Surrogate-model predictions for real and hypothetical materials (not simulated directly)

Task: estimate the ML-r2SCAN result for Ga3IrNb12 (space group No. 47).
Answer: density of states at the Fermi level 0.97 per eV per atom

Q: What does ML-r2SCAN give for Bi2TaTi5 (space group No. 139)?
A: The density of states at the Fermi level is 0.78 per eV per atom.

Task: estimate the ML-r2SCAN result for Er5Pt4 (space group No. 62).
Answer: density of states at the Fermi level 0.643 per eV per atom

Q: What does ML-r2SCAN give for Ga2MnPd4Y (space group No. 123)?
A: The density of states at the Fermi level is 0.406 per eV per atom.

Q: What does ML-r2SCAN give for Ru4Sc3Ti (space group No. 166)?
A: The density of states at the Fermi level is 0.631 per eV per atom.

Task: estimate the ML-r2SCAN+rVV10 result for IrPb2SSn2 (space group No. 152).
Answer: density of states at the Fermi level 0.261 per eV per atom

Q: What does ML-r2SCAN give for Y6Mg5Zn (space group P4/mmm)?
A: The density of states at the Fermi level is 0.97 per eV per atom.

Task: estimate the ML-r2SCAN result for Ba2Mg4Ga9Cu12Pd3 (space group R-3m).
Answer: density of states at the Fermi level 0.351 per eV per atom

Task: estimate the ML-r2SCAN result for AuFeNiRu (space group No. 216).
Answer: density of states at the Fermi level 0.538 per eV per atom

Task: estimate the ML-r2SCAN result for Ba6CoGeIn2 (space group No. 148).
Answer: density of states at the Fermi level 0.615 per eV per atom

Q: What does ML-r2SCAN give for Al2MoNi9 (space group No. 123)?
A: The density of states at the Fermi level is 0.329 per eV per atom.

Task: estimate the ML-r2SCAN result for Y2IrAu3Si4 (space group P-4m2).
Answer: density of states at the Fermi level 0.352 per eV per atom

Task: estimate the ML-r2SCAN result for Fe6LiPt5 (space group No. 71).
Answer: density of states at the Fermi level 0.575 per eV per atom

Task: estimate the ML-r2SCAN result for Ba2Pt5Ge2Ti (space group P21212).
Answer: density of states at the Fermi level 0.482 per eV per atom

Q: What does ML-r2SCAN give for C4Hf4NiPd3 (space group No. 63)?
A: The density of states at the Fermi level is 0.311 per eV per atom.

Q: What does ML-r2SCAN+rVV10 give for Br5ClRu2 (space group No. 38)?
A: The density of states at the Fermi level is 0.192 per eV per atom.